A fitted model's guesses for materials that may not exist (not simulated directly):

With ML-r2SCAN+rVV10 with HSE06 band edges, we obtain for a film of Be(0001) on lithiophosphate-type Li3PO4(010) a ΦBn of 4.85 eV.

Calculations on a film of Ir(111) on rutile-type MgF2(110) with ML-r2SCAN+rVV10 with HSE06 band edges yield a ΦBn of 3.59 eV.

Calculations on a film of In(101) on thortveitite-type Sc2Si2O7(110) with ML-r2SCAN+rVV10 with HSE06 band edges yield a ΦBn of 1.63 eV.

Calculations on a film of Al(111) on scheelite-type CaWO4(001) with ML-r2SCAN+rVV10 with HSE06 band edges yield a ΦBn of 0.79 eV.

With ML-r2SCAN+rVV10 with HSE06 band edges, we obtain for Ag(111) on MgWO4(010) (wolframite structure) a ΦBn of 0.97 eV.

Calculations on Ag(111) on GeO2(100) (rutile structure) with ML-r2SCAN+rVV10 with HSE06 band edges yield a ΦBn of -0.31 eV.

Calculations on a film of Al(001) on rock salt-type NaF(001) with ML-r2SCAN+rVV10 with HSE06 band edges yield a ΦBn of 2.99 eV.

Calculations on Pb(111) on BaO-ended BaSnO3(001) (cubic perovskite structure) with ML-r2SCAN+rVV10 with HSE06 band edges yield a ΦBn of -0.13 eV.

Calculations on a film of TiAl(101) on SiO2(0001) (quartz type) with ML-r2SCAN+rVV10 with HSE06 band edges yield a ΦBn of 2.26 eV.

With ML-r2SCAN+rVV10 with HSE06 band edges, we obtain for a film of Sn(100) on zircon-type YVO4(110) a ΦBn of 0.30 eV.

With ML-r2SCAN+rVV10 with HSE06 band edges, we obtain for a film of Ni(001) on Mg-terminated cubic perovskite-type KMgF3(001) a ΦBn of 4.47 eV.

Calculations on a film of Cd(0001) on fluorite-type BaF2(110) with ML-r2SCAN+rVV10 with HSE06 band edges yield a ΦBn of 3.46 eV.

With ML-r2SCAN+rVV10 with HSE06 band edges, we obtain for Cd(0001) on TiO2-ended SrTiO3(001) (cubic perovskite structure) a ΦBn of 0.18 eV.

Calculations on a film of La(111) on TiO2-terminated cubic perovskite-type SrTiO3(001) with ML-r2SCAN+rVV10 with HSE06 band edges yield a ΦBn of -0.06 eV.

With ML-r2SCAN+rVV10 with HSE06 band edges, we obtain for a film of Cu(001) on scheelite-type SrMoO4(112) a ΦBn of 0.92 eV.

With ML-r2SCAN+rVV10 with HSE06 band edges, we obtain for a film of Bi(0001) on rhombohedral perovskite-type LaAlO3(11−20) a ΦBn of 1.85 eV.